SnPtCa<sub>2</sub>O<sub>6</sub> (No. 14), H at an interstitial site | ML-r²SCAN with HSE06 band edges (remark: further charges may be stable) | (+/0) charge transition level above the VBM 2.13 eV
In<sub>4</sub>Ni<sub>7</sub>Zr<sub>7</sub>Sb<sub>3</sub> (No. 146) | ML-r²SCAN, quasi-harmonic to first order | α<sub>V</sub>/3 at room temperature (r2SCAN) 8.9 10⁻⁶/K